tetragonal Zn3Ga5Cu3S12 (space group #79); ML-r²SCAN; directionally averaged lattice thermal conductivity κl at room temperature for a monoisotopic composition (Peierls–Boltzmann equation, r2SCAN): 6.5 W/(m K)
amorphous La64Zr30Sb6 oxide; ML-r²SCAN+rVV10 (remark: a learned potential made the glass); density ρ: 6.00 g/cm³